Predictions of a model fitted to DFT for possibly hypothetical materials (not calculations)

Q: What does ML-r2SCAN+D3 give for amorphous Sb11Si5S84 (remark: a learned potential made the glass)?
A: The predicted E$_g$ excluding tail states is 1.9 eV.

Task: estimate the ML-r²SCAN result for amorphous 84.4TiO$_2$-11.1La$_2$O$_3$-4.4SiO$_2$ (mol%) (remark: a learned potential made the glass).
Answer: predicted electronic band gap taking tail states into account 3.0 eV

Q: What does ML-r²SCAN give for amorphous 67.5SiO$_2$–17.9Sc$_2$O$_3$–14.6La$_2$O$_3$ (mol%) (remark: a learned potential made the glass)?
A: The predicted electronic band gap taking tail states into account is 4.4 eV.

Task: estimate the ML-HSE result for a-Ta$_{0.51}$Si$_{0.35}$La$_{0.14}$O$_{1.093}$N$_{0.728}$ (remark: a learned potential made the glass).
Answer: predicted electronic band gap taking tail states into account 3.4 eV

Q: What does ML-HSE give for a-Si$_{0.57}$Sc$_{0.31}$Al$_{0.12}$O$_{1.506}$N$_{0.186}$ (remark: a learned potential made the glass)?
A: The predicted electronic band gap taking tail states into account is 4.7 eV.

Q: What does ML-HSE give for a-Ge$_{10}$Si$_{15}$Te$_{75}$ (remark: a learned potential made the glass)?
A: The predicted E$_g$ excluding tail states is 1.4 eV.

Q: What does ML-r²SCAN give for a-Ga$_{0.71}$La$_{0.29}$O$_{1.327}$N$_{0.115}$ (remark: a learned potential made the glass)?
A: The predicted electronic band gap taking tail states into account is 3.1 eV.

Task: estimate the ML-HSE result for a-As$_{47}$Ga$_{14}$Te$_{30}$S$_9$ (remark: a learned potential made the glass).
Answer: predicted E$_g$ excluding tail states 1.5 eV

Task: estimate the ML-HSE result for amorphous 49SiO$_2$–37SrO–14TiO$_2$ (mol%) (remark: a learned potential made the glass).
Answer: predicted electronic band gap taking tail states into account 4.7 eV

Task: estimate the ML-HSE result for a-Si$_{0.54}$Al$_{0.28}$Y$_{0.18}$O$_{0.998}$N$_{0.514}$ (remark: a learned potential made the glass).
Answer: predicted electronic band gap taking tail states into account 4.5 eV

Q: What does ML-HSE give for a-Si$_{0.7}$Al$_{0.23}$Y$_{0.07}$O$_{1.212}$N$_{0.426}$ (remark: a learned potential made the glass)?
A: The predicted electronic band gap taking tail states into account is 4.7 eV.

Task: estimate the ML-HSE result for amorphous Sb96Ti4 oxynitride with 5% N (remark: a learned potential made the glass).
Answer: predicted electronic band gap taking tail states into account 3.0 eV

Task: estimate the ML-HSE result for amorphous Al38La33Si29 oxide (remark: a learned potential made the glass).
Answer: predicted electronic band gap taking tail states into account 5.5 eV

Task: estimate the ML-HSE result for amorphous 40.8Al$_2$O$_3$–40SiO$_2$–19.2Y$_2$O$_3$ (mol%) (remark: a learned potential made the glass).
Answer: predicted electronic band gap taking tail states into account 5.5 eV

Task: estimate the ML-HSE result for amorphous 83.7SiO$_2$–16.3Al$_2$O$_3$ (mol%) (remark: a learned potential made the glass).
Answer: predicted electronic band gap taking tail states into account 6.0 eV

Task: estimate the ML-HSE result for a-As$_{54}$Sb$_{11}$S$_{35}$ (remark: a learned potential made the glass).
Answer: predicted E$_g$ excluding tail states 2.0 eV

Task: estimate the ML-r²SCAN result for amorphous 50MgO–28SiO$_2$–12.8Al$_2$O$_3$–9.1Sc$_2$O$_3$ (mol%) (remark: a learned potential made the glass).
Answer: predicted electronic band gap taking tail states into account 4.2 eV

Task: estimate the ML-r²SCAN result for amorphous 51.4Y$_2$O$_3$–18.9Sc$_2$O$_3$–19.8SiO$_2$–9.9Al$_2$O$_3$ (mol%) (remark: a learned potential made the glass).
Answer: predicted electronic band gap taking tail states into account 4.2 eV

Task: estimate the ML-HSE result for amorphous 89SiO$_2$-11SrO (mol%) (remark: a learned potential made the glass).
Answer: predicted electronic band gap taking tail states into account 5.6 eV

Task: estimate the ML-HSE result for amorphous As53Sc35Ti12 oxide (remark: a learned potential made the glass).
Answer: predicted electronic band gap taking tail states into account 4.6 eV

Task: estimate the ML-HSE result for amorphous 95.3SiO$_2$-2.6Nb$_2$O$_5$-2.1La$_2$O$_3$ (mol%) (remark: a learned potential made the glass).
Answer: predicted electronic band gap taking tail states into account 5.5 eV

Task: estimate the ML-r2SCAN+D3 result for a-As$_{28}$Sb$_{23}$Se$_{49}$ (remark: a learned potential made the glass).
Answer: predicted E$_g$ excluding tail states 1.5 eV

Q: What does ML-HSE give for amorphous Mg61S39 oxide (remark: a learned potential made the glass)?
A: The predicted electronic band gap taking tail states into account is 5.4 eV.

Q: What does ML-r²SCAN give for amorphous 41.7SiO$_2$–39.3MgO–19Ta$_2$O$_5$ (mol%) (remark: a learned potential made the glass)?
A: The predicted electronic band gap taking tail states into account is 4.0 eV.

Q: What does ML-r²SCAN give for amorphous 39.5Ta$_2$O$_5$–45SiO$_2$–15.5La$_2$O$_3$ (mol%) (remark: a learned potential made the glass)?
A: The predicted electronic band gap taking tail states into account is 3.9 eV.

Q: What does ML-r²SCAN give for a-Si$_{0.55}$Ta$_{0.34}$Sc$_{0.11}$O$_{1.287}$N$_{0.552}$ (remark: a learned potential made the glass)?
A: The predicted electronic band gap taking tail states into account is 2.7 eV.

Task: estimate the ML-HSE result for amorphous 70SrO–30SiO$_2$ (mol%) (remark: a learned potential made the glass).
Answer: predicted electronic band gap taking tail states into account 4.7 eV

Task: estimate the ML-r²SCAN result for amorphous Al54As36Ta10 oxide (remark: a learned potential made the glass).
Answer: predicted electronic band gap taking tail states into account 3.7 eV

Q: What does ML-HSE give for amorphous As42S9Se49 (remark: a learned potential made the glass)?
A: The predicted E$_g$ excluding tail states is 2.2 eV.

Q: What does ML-r²SCAN give for amorphous 66.7SiO$_2$–17.6Ta$_2$O$_5$–8.2Y$_2$O$_3$–7.5TiO$_2$ (mol%) (remark: a learned potential made the glass)?
A: The predicted electronic band gap taking tail states into account is 3.6 eV.

Q: What does ML-HSE give for amorphous 89.5SiO$_2$-7.7La$_2$O$_3$-2.8Al$_2$O$_3$ (mol%) (remark: a learned potential made the glass)?
A: The predicted electronic band gap taking tail states into account is 5.9 eV.

Task: estimate the ML-r²SCAN result for amorphous As81Ti14Y5 oxynitride with 6% N (remark: a learned potential made the glass).
Answer: predicted electronic band gap taking tail states into account 2.7 eV